Estimates, from a fitted model

# ML-estimated band gap energy [electron volts]; ML-estimated melting point [K]; ML-estimated formation enthalpy [eV/atom]
K2Na8CoSn5S16 = 2.18 930 -0.98
K0.11BaGd5Ag0.89O9 = 4.24 2200 -3.37
strontium mercury sulfide Sr2HgS5 = 2.35 1100 -1.31
thallium lithium sulfide Tl1.95Li0.05S = 1.13 710 -0.35
lithium manganese hydride Li2MnH9 = 3.24 520 -0.09
Hg0.01Zn0.99S = 3.51 1900 -1.04
cesium lithium tantalum sulfide Cs2LiTaS4 = 3.35 1100 -1.46
titanium indium selenide Ti6In32Se21 = 0.57 940 -0.53
Fe0.17Zr0.8As0.2Se2 = 0.71 1400 -1.21
RbI0.95Cl0.05 = 5.91 900 -1.73
SiW2Cl12Br4 = 2.22 400 -0.94
nickel nitride NiN2 = 1.46 1200 0.24
FeBi(TeO3)3 = 2.43 1000 -1.26
barium lithium vanadium oxide BaLiVO4 = 3.65 1500 -2.85
strontium indium oxide Sr3In2O7 = 3.18 1800 -2.49
Ag2TeSeO6 = 2.70 880 -0.82